Estimated by a model fitted to DFT

Ba<sub>3</sub>TiS<sub>5</sub>(001)/LaN(100) was studied in ML-estimated r2SCAN+rVV10, where its work of separation (WoS) equals 0.56 J/m^2.
Fe(110)/CuInS<sub>2</sub>(101) was studied in ML-estimated r2SCAN+rVV10 (remark: this method failed a lab check: work of separation), where its work of separation (WoS) equals 2.06 J/m^2.
Within ML-estimated r2SCAN+rVV10, TiSe<sub>2</sub>(0001)/MgRh<sub>2</sub>O<sub>4</sub>(111) (remark: this method failed a lab check: work of separation) is found to have a work of separation (WoS) of 1.4 J/m^2.
Within ML-estimated r2SCAN+rVV10, AuSn(0001)/Y<sub>2</sub>BiO<sub>2</sub>(103) is found to have a work of separation (WoS) of 1.28 J/m^2.
Within ML-estimated r2SCAN+rVV10, Ti<sub>3</sub>Al(0001)/Na(110) is found to have a work of separation (WoS) of 1.33 J/m^2.
NdCd(100)/AuI(001) was studied in ML-estimated r2SCAN+rVV10 (remark: this method failed a lab check: work of separation), where its work of separation (WoS) equals 1.48 J/m^2.
YP(100)/Ta<sub>2</sub>B(001) was studied in ML-estimated r2SCAN+rVV10, where its work of separation (WoS) equals 2.88 J/m^2.
Within ML-estimated r2SCAN+rVV10, NbAs(001)/ScAlCO(01-12) (remark: this method failed a lab check: work of separation) is found to have a work of separation (WoS) of 1.6 J/m^2.
P63/mmc Co(10-10) on Pnnm NiSb2(010) was studied in ML-estimated r2SCAN+rVV10, where its work of separation (WoS) equals 2.32 J/m^2.
Within ML-estimated r2SCAN+rVV10, Th<sub>2</sub>N<sub>2</sub>Te(101)/tetragonal PbTiO<sub>3</sub>(100) is found to have a work of separation (WoS) of 2.01 J/m^2.
Within ML-estimated r2SCAN+rVV10, Li<sub>3</sub>P(0001)/Cs<sub>2</sub>PbCl<sub>6</sub>(111) is found to have a work of separation (WoS) of 1.32 J/m^2.
CoGe(001)/KMgF<sub>3</sub>(100) was studied in ML-estimated r2SCAN+rVV10 (remark: this method failed a lab check: work of separation), where its work of separation (WoS) equals 0.91 J/m^2.
WSi<sub>2</sub>(001)/NdHg(111) was studied in ML-estimated r2SCAN+rVV10, where its work of separation (WoS) equals 2.68 J/m^2.
I41md NbP(001) on P4/ncc Sr3SiO5(101) was studied in ML-estimated r2SCAN+rVV10 (remark: this method failed a lab check: work of separation), where its work of separation (WoS) equals 1.95 J/m^2.
Within ML-estimated r2SCAN+rVV10, Fm-3m Ag(111) on P63mc Ru7B3(0001) is found to have a work of separation (WoS) of 3.1 J/m^2.
Within ML-estimated r2SCAN+rVV10, Ti<sub>3</sub>Ge(110)/Pb(100) is found to have a work of separation (WoS) of 1.78 J/m^2.